Estimates from a network trained on simulations for real and hypothetical materials (not simulated directly):

ML-r2SCAN with HSE06 band edges run on film of PdSi on 3C-SiC(110) (remark: this method failed a lab check) finished: electron injection barrier = 0.6 eV
ML-r2SCAN with HSE06 band edges run on YH2 on 3C-SiC(001) (remark: this method failed a lab check) finished: electron injection barrier = 0.4 eV
ML-r2SCAN with HSE06 band edges run on film of Nb₃Au₂ on α-Ga₂O₃(0001) (remark: this method failed a lab check) finished: electron injection barrier = 0.4 eV
ML-r2SCAN with HSE06 band edges run on film of Sc₃RuC₄ on 3C-SiC(001) (remark: this method failed a lab check) finished: electron injection barrier = 0.2 eV
ML-r2SCAN with HSE06 band edges run on film of HfB₂ on ZnO(0001̄) (remark: this method failed a lab check) finished: electron injection barrier = 0.1 eV
ML-r2SCAN with HSE06 band edges run on film of AuAl₂ on Si(001) (remark: this method failed a lab check) finished: electron injection barrier = 0.7 eV
ML-r2SCAN with HSE06 band edges run on film of Ir₂P on CdSe(0001) (remark: this method failed a lab check) finished: electron injection barrier = 0.0 eV
ML-r2SCAN with HSE06 band edges run on film of Ti₂Pd₃ on InAlP₂(001) (remark: this method failed a lab check) finished: electron injection barrier = 1.0 eV